Estimated by a model fitted to DFT

ML-estimated HSE06 gives a complex of the Li_i defect and the In_C substitutional defect at nearest-neighbour separation in 4H-SiC (remark: shallow levels aren't counted) a ε(+1/0) referenced to the valence band edge of 1.11 eV. estimated HSE06 gives P substituting for B directly beside one Zr atom in place of a host B atom in zinc-blende BAs a binding energy (positive if they attract) (P_B(0) + Zr_B(+1) + e⁻ → P_B–Zr_B(0)) of 0.32 eV.